Machine-learning estimates, not calculations

Q: What does estimated r2SCAN+rVV10 give for R-3c Ni3C(01-12) on top of Pm-3m LaB6(111)?
A: The work of separation is 3.07 J m⁻².

Q: What does estimated r2SCAN+rVV10 give for I-42d AgGaS2(103) on Ibam SiSe2(100)?
A: The work of separation is 0.24 J m⁻².

Q: What does estimated r2SCAN+rVV10 give for Bi(0001)/TaSi2(0001) (remark: this method has passed no lab check, and failed one on pairs that react)?
A: The work of separation is 1.23 J m⁻².

Q: What does estimated r2SCAN+rVV10 give for Im-3m Nb(100) on top of I41/amd Zr9S2(001)?
A: The work of separation is 3.77 J m⁻².

Q: What does estimated r2SCAN+rVV10 give for P6/mmm ThIr5(10-10) on I4/mcm V5Si3(110)?
A: The work of separation is 5.22 J m⁻².

Task: estimate the estimated r2SCAN+rVV10 result for Fm-3m TiN(100) on top of Im-3m Li(111).
Answer: work of separation 1.36 J m⁻²

Q: What does estimated r2SCAN+rVV10 give for Cmcm ScGe(010) on top of P63/mmc Ti(10-11)?
A: The work of separation is 2.93 J m⁻².

Q: What does estimated r2SCAN+rVV10 give for P6/mmm NbAu2(10-10) on P-3m1 CaMg2N2(0001) (remark: this method failed a lab check: work of separation)?
A: The work of separation is 2.42 J m⁻².

Q: What does estimated r2SCAN+rVV10 give for P21/m MoTe2(001) on Pm-3m LuPd(100)?
A: The work of separation is 1.94 J m⁻².

Q: What does estimated r2SCAN+rVV10 give for Fm-3m Cu(111) on top of I41md TaP(103)?
A: The work of separation is 2.91 J m⁻².

Task: estimate the estimated r2SCAN+rVV10 result for Fd-3m LaRu2(111) on top of F-43m InSb(111)A (remark: this method failed a lab check: work of separation).
Answer: work of separation 2.23 J m⁻²

Q: What does estimated r2SCAN+rVV10 give for Li(110)/corundum-type In2O3(11−20) (remark: this method failed a lab check: a work of adhesion's change between two substrates)?
A: The work of separation is 2.88 J m⁻².